Values estimated by a neural network for known or invented materials

Crystal, Space group, Functional, Remark, Result
orthorhombic InLu₂N₃, #36, ML-r2SCAN+rVV10, -, mean lattice thermal conductivity with one isotope of each element at 300 K by the Boltzmann equation in r2SCAN 26.1 W/(m K)
trigonal C₃Er₂Y, #164, ML-r2SCAN, -, bulk modulus 128 GPa
Rb4CaSi2Te6, C2, ML-r2SCAN+rVV10, -, mean electron effective mass 0.77 m_e
Ca₂SnO₄ (010)/GdVO₄ (110) interface, -, ML-r2SCAN+rVV10 with HSE06 band edges, 4f levels left out, valence offset (film less substrate) 0.70 eV